Crystal; Theory; Remark; n-SBH [eV]
Nb6C5/AlGaAs2(001) Schottky junction; ML-r²SCAN with HSE06 band edges; this method failed a lab check; 0.75
NbRh/ZnS(001) Schottky junction; ML-r²SCAN with HSE06 band edges; this method failed a lab check; 1.10
WIr3 on ZnO(0001); ML-r²SCAN with HSE06 band edges; this method failed a lab check; 0.31
Ag3In/F-terminated diamond(111) Schottky junction; ML-r²SCAN with HSE06 band edges; this method failed a lab check; 0.68
WGe2/AlN(0001) Schottky junction; ML-r²SCAN with HSE06 band edges; this method failed a lab check; 2.71
VCoSi/AlGaN2(0001) Schottky junction; ML-r²SCAN with HSE06 band edges; this method failed a lab check; 1.27
HfAl3/InAlAs2(001) Schottky junction; ML-r²SCAN with HSE06 band edges; this method failed a lab check; 0.40
Ti3Pt5 on ZnO(000-1); ML-r²SCAN with HSE06 band edges; this method failed a lab check; 0.36
TaAl3/SiGe(001) Schottky junction; ML-r²SCAN with HSE06 band edges; this method failed a lab check; 0.55
BaGe6/Si(001) Schottky junction; ML-r²SCAN with HSE06 band edges; this method failed a lab check; 0.55
Au3Cu/Si(111) Schottky junction, with Zn segregation; ML-r²SCAN with HSE06 band edges; this method failed a lab check; 0.72
BeAu/Ga2AsP(001) Schottky junction; ML-r²SCAN with HSE06 band edges; this method failed a lab check; 1.22
V2C/AlSb(110) Schottky junction; ML-r²SCAN with HSE06 band edges; this method failed a lab check; 0.82
LaOs2/InGaAs2(001) Schottky junction; ML-r²SCAN with HSE06 band edges; this method failed a lab check; -0.39
Ni2In/6H-SiC(0001) Schottky junction; ML-r²SCAN with HSE06 band edges; this method failed a lab check; 1.11
BeCu/InP(001) Schottky junction; ML-r²SCAN with HSE06 band edges; this method failed a lab check; 0.33
ScRh/c-BN(001) Schottky junction; ML-r²SCAN with HSE06 band edges; this method failed a lab check; 3.30
Ca5Sb3/AlN(10-10) Schottky junction; ML-r²SCAN with HSE06 band edges; this method failed a lab check; 2.29
RuB2/diamond(111) Schottky junction; ML-r²SCAN with HSE06 band edges; this method failed a lab check; 4.60
Hf5Ga3/ZnO(10-10) Schottky junction; ML-r²SCAN with HSE06 band edges; this method failed a lab check; -0.31
ScIr/diamond(110) Schottky junction; ML-r²SCAN with HSE06 band edges; this method failed a lab check; 4.29
ScRe2/Si(111) Schottky junction; ML-r²SCAN with HSE06 band edges; this method failed a lab check; 0.30
Sc3CoC4/α-Ga2O3(0001) Schottky junction; ML-r²SCAN with HSE06 band edges; this method failed a lab check; -0.08
ScB2/AlGaSb2(110) Schottky junction; ML-r²SCAN with HSE06 band edges; this method failed a lab check; 0.44